{"formula": "Sr4I2BrClF4", "sg": "P4mm", "xc": "ML-r2SCAN+rVV10", "electron effective mass in the ab plane [m_e]": 0.5}
{"formula": "tetragonal WRuBa2O6", "sg": "I4/mmm, no. 139", "xc": "ML-HSE06", "predicted band-gap energy (incl. SOC) [eV]": 1.5}
{"formula": "C18H18N2", "sg": "P-1", "xc": "ML-r2SCAN+rVV10 shifted to the HSE06 gap", "long-wavelength refractive index": 1.8}
{"formula": "monoclinic Cu3BaGe2", "sg": "C2/m, no. 12", "xc": "ML-r2SCAN", "energy width ΔE of the hyperbolic window [eV]": 0.00}